Estimates, from a fitted model

For each compound: ML-estimated elastic constant C12 [gigapascals]; ML-estimated volume per atom [Å³]; ML-estimated formation enthalpy per atom [eV/atom]; ML-estimated Debye temperature [K]
MoGe2Rh4 = 170 14.1 -0.44 315
Al3Pd = 70 15.8 -0.52 435
V0.5Cr0.5 = 120 12.6 -0.06 463
ZnCu0.06Ni2.94 = 140 11.5 -0.16 410
TmO = 59 13.5 -3.13 352
Cd2.99Zn0.01Fe1.96Al0.04Si3O12 = 110 11.0 -2.28 536
AgBiRb2Cl6 = 21 30 -1.48 164
TiLu = 48 23 -0.05 234
Ho2Ti2O6.85Se0.15 = 130 11.9 -3.61 501
Ag3BiI6 = 16 36 -0.34 110
SiGe2Mo5 = 170 14.6 -0.26 500
Fe0.8Pd0.2 = 130 12.9 -0.02 375
Rb3MgF5 = 18 18.2 -3.28 280
Cu4N = 78 12.8 0.20 305
RuSrF6 = 37 13.1 -2.81 314
Fe0.36Ni0.64 (Fm-3m, #225) = 140 11.4 -0.08 442